Source of all values: a machine-learned model estimating the named method's output, not calculations or measurements. Some random noise has been added.

Our surrogate r2SCAN+rVV10 estimate of the work of separation after relaxation for the Ru(0001)/GeO2(0001) (quartz structure) boundary decorated with 1.2e15 H atoms per square centimetre (remark: this method failed a lab check: a work of adhesion's change between two substrates) is about 1.4 J/m2.
For W(110) on rhombohedral perovskite-type LaAlO3(11-20) with 9.9 atoms/nm² of Cl where the two meet (remark: not checked against measurements), the relaxed work of separation (impurity left on the energetically preferred surface) expected from surrogate r2SCAN is 0.1 J/m².
In this work, the interfacial work of separation (both surfaces relaxed, impurity retained by the one that binds it more strongly) for Au(111) on Co2Si-type Ni2Si(210) with 7.3 atoms/nm² of Mn where the two meet (remark: not checked against measurements) at the surrogate r2SCAN level is 2.6 J/m2.
For reference, the surrogate r2SCAN interfacial work of separation for an interface holding 0.44 ML of O between Cr(110) and NbN(110) (rock salt structure) (remark: not checked against measurements) is about 2.0 J/m2.
The table lists the surrogate r2SCAN+rVV10 relaxed adhesion energy (work per area to split the interface, minimized over which surface keeps the impurity) for Bi(0001) bonded to ThO2(111) (fluorite structure) with S at 0.43 monolayer coverage in between (remark: this method failed a lab check: a work of adhesion's change between two substrates) as 0.39 J/m².
For Os(0001) on Nb2O5(110) (B-type pentoxide structure) with F at an areal density of 10.9 nm^-2 trapped beneath the film (remark: this method failed a lab check: a work of adhesion's change between two substrates), the work of separation (relaxed separated slabs minus the joined interface, per unit area, with the impurity on its preferred side) at the surrogate r2SCAN+rVV10 level of theory is 1.32 J/m2.
The work of adhesion (energy per area to part the interface into relaxed surfaces, leaving the impurity where the energy is lower) that surrogate r2SCAN assigns to Cr(110) deposited over F at 12.9 atoms per nm² on wurtzite-type ZnO(10-10) (remark: not checked against measurements) is 0.30 J/m².
Going by surrogate r2SCAN, the work of separation for delafossite-type PdCoO2(01-12) covered first with 8.3 B atoms per square nanometre and then with Sb(0001) (remark: not checked against measurements) should be 0.13 J/m2.
For the TiAl(101)-on-Hf-ended SrHfO3(010) (orthorhombic perovskite structure) interface carrying B at a coverage of 0.18 ML (remark: not checked against measurements), we find the surrogate r2SCAN relaxed work of separation to be 1.2 J/m2.
Surrogate r2SCAN work of separation (relaxed, with the impurity staying on whichever surface gives the lower energy) for the interface between Pd(001) and delafossite-type PtCoO2(11-20) containing 4.6 atoms of F per square nanometre (remark: not checked against measurements): 1.5 J/m2.
